These calculated values have been blurred a little, so none is exact

When interstitial Na carrying total charge +1 in SiC (F-43m) (3C) is calculated with approximate r2SCAN, the migration barrier (in all three dimensions) is 2.04 eV.